Machine-learning estimates, not calculations

Within ML-predicted r²SCAN+rVV10, tetragonal Ta₃B₂(100) on a cubic Th(100) substrate is found to have a work of separation of 3.24 J/m².